According to ML-r2SCAN+rVV10 shifted to the HSE06 gap, HgAl2S2 (space group R-3m) has a direct absorption onset at α = 1 μm⁻¹ of 2.17 eV. At the ML-r2SCAN shifted to the HSE06 gap level, LiCaP (space group Pnma) shows a direct absorption onset at α = 1 μm⁻¹ of 2.43 eV. At the ML-r2SCAN+rVV10 shifted to the HSE06 gap level, BaY2Se4 (space group Pnma) shows a direct absorption onset at α = 1 μm⁻¹ of 2.95 eV. According to ML-r2SCAN+rVV10 shifted to the HSE06 gap, AgMgGaO3 (space group Cm) has a direct absorption onset at α = 1 μm⁻¹ of 2.81 eV. According to ML-r2SCAN+rVV10 shifted to the HSE06 gap, C12H7BrP2O2S (space group P-1) has a direct absorption onset at α = 1 μm⁻¹ of 4.12 eV. At the ML-r2SCAN shifted to the HSE06 gap level, Fr2BaNb2O7 (space group C2/m) shows a direct absorption onset at α = 1 μm⁻¹ of 4.31 eV. According to ML-r2SCAN shifted to the HSE06 gap, FeSi(VO4)2 (space group C2/m) has a direct absorption onset at α = 1 μm⁻¹ of 1.84 eV. At the ML-r2SCAN+rVV10 shifted to the HSE06 gap level, SrIn2Cl8 (space group P2/c) shows a direct absorption onset at α = 1 μm⁻¹ of 4.92 eV. According to ML-r2SCAN+rVV10 shifted to the HSE06 gap, C22H26Cl2N2O2 (space group P-1) has a direct absorption onset at α = 1 μm⁻¹ of 3.70 eV. At the ML-r2SCAN+rVV10 shifted to the HSE06 gap level, BaSn3O4 (space group P-43n) shows a direct absorption onset at α = 1 μm⁻¹ of 2.19 eV. According to ML-r2SCAN+rVV10 shifted to the HSE06 gap, BeGaAlTe4 (space group P1) has a direct absorption onset at α = 1 μm⁻¹ of 2.36 eV. At the ML-r2SCAN+U shifted to the HSE06 gap level, YCd2O2(VO4) (space group Pnma) shows a direct absorption onset at α = 1 μm⁻¹ of 4.30 eV. According to ML-r2SCAN shifted to the HSE06 gap + SOC, ordered Na0.5K0.5AgTe (space group P-3m1) has a direct absorption onset at α = 1 μm⁻¹ of 0.89 eV. According to ML-r2SCAN shifted to the HSE06 gap, Ag2SeO4 (space group Pbcn) has a direct absorption onset at α = 1 μm⁻¹ of 3.03 eV. At the ML-r2SCAN+U shifted to the HSE06 gap level, LiFeAlO3 (space group P-4m2) shows a direct absorption onset at α = 1 μm⁻¹ of 3.33 eV. According to ML-r2SCAN+U shifted to the HSE06 gap, Mn3WS6 (space group R3) has a direct absorption onset at α = 1 μm⁻¹ of 1.14 eV.